crystal  functional  remark  electron injection barrier [eV]
NbN(100) contact to 1L-PbI2  ML-r2SCAN+rVV10 with HSE06 band edges  this method failed a lab check  0.09
monolayer phosphorene on Cr(110)  ML-r2SCAN+rVV10 with HSE06 band edges  this method failed a lab check  0.63
Zn(0001) contact to 1L-InSe  ML-r2SCAN+rVV10 with HSE06 band edges  this method failed a lab check  0.21
Rh(100) contact to 1L-MoSSe (Se side down)  ML-r2SCAN+rVV10 with HSE06 band edges  this method failed a lab check  1.04
Ta2Se contact to 1L-MoSe2  ML-r2SCAN+rVV10 with HSE06 band edges  this method failed a lab check  0.29
Sn(101) contact to 1L-GaSe  ML-r2SCAN+rVV10 with HSE06 band edges  this method failed a lab check  0.83
NiTe2 contact to 1L-α-In2Se3 (octahedral In down)  ML-r2SCAN+rVV10 with HSE06 band edges  this method failed a lab check  -0.33
AuIn2(111) contact to 1L-GaTe  ML-r2SCAN+rVV10 with HSE06 band edges  this method failed a lab check  0.59
TiN(100) contact to 1L-TiS3  ML-r2SCAN+rVV10 with HSE06 band edges  this method failed a lab check  0.08
monolayer GeS on ZrTe2  ML-r2SCAN+rVV10 with HSE06 band edges  this method failed a lab check  1.81
Os(0001) contact to 1L-BiOI  ML-r2SCAN+rVV10 with HSE06 band edges  this method failed a lab check  -0.50
Cd(10-10) contact to 1L-BiOBr  ML-r2SCAN+rVV10 with HSE06 band edges  this method failed a lab check  -0.39
NbS2 contact to 1L-BiOI  ML-r2SCAN+rVV10 with HSE06 band edges  this method failed a lab check  1.31
monolayer InSe on TaSe2  ML-r2SCAN+rVV10 with HSE06 band edges  this method failed a lab check  1.41
monolayer WSSe (S side down) on Mg(0001)  ML-r2SCAN+rVV10 with HSE06 band edges  this method failed a lab check  0.34
Au(100) contact to 1L-SnSe  ML-r2SCAN+rVV10 with HSE06 band edges  this method failed a lab check  0.85
monolayer PdS2 on NiSi2(111)  ML-r2SCAN+rVV10 with HSE06 band edges  this method failed a lab check  0.69
monolayer WS2 on NbSe2  ML-r2SCAN+rVV10 with HSE06 band edges  this method failed a lab check  1.75
monolayer Bi2Se3 on CuZn(110)  ML-r2SCAN+rVV10 with HSE06 band edges  this method failed a lab check  -0.81
monolayer MoSe2 on RhTe2  ML-r2SCAN+rVV10 with HSE06 band edges  this method failed a lab check  0.99
Ca2N contact to 1L-MoSi2N4  ML-r2SCAN+rVV10 with HSE06 band edges  this method failed a lab check  -0.19
Sb(0001) contact to 1L-PtS2  ML-r2SCAN+rVV10 with HSE06 band edges  this method failed a lab check  0.45
AuIn2(111) contact to 1L-MoSe2  ML-r2SCAN+rVV10 with HSE06 band edges  this method failed a lab check  0.61
Ru(10-11) contact to 1L-WSSe (S side down)  ML-r2SCAN+rVV10 with HSE06 band edges  this method failed a lab check  0.74
monolayer PtSe2 on Os(10-10)  ML-r2SCAN+rVV10 with HSE06 band edges  this method failed a lab check  1.30
Ag(100) contact to 1L-MoTe2  ML-r2SCAN+rVV10 with HSE06 band edges  this method failed a lab check  0.47
CuZn(110) contact to 1L-SnO  ML-r2SCAN+rVV10 with HSE06 band edges  this method failed a lab check  1.44
AuIn2(111) contact to 1L-BiOI  ML-r2SCAN+rVV10 with HSE06 band edges  this method failed a lab check  -0.44
TaS2 contact to 1L-ZrNCl  ML-r2SCAN+rVV10 with HSE06 band edges  this method failed a lab check  1.51
Ga(010) contact to 1L-Bi2Se3  ML-r2SCAN+rVV10 with HSE06 band edges  this method failed a lab check  -0.79
Ti(10-11) contact to 1L-PbI2  ML-r2SCAN+rVV10 with HSE06 band edges  this method failed a lab check  1.14
Cu3Au(111) contact to 1L-h-BN  ML-r2SCAN+rVV10 with HSE06 band edges  this method failed a lab check  3.27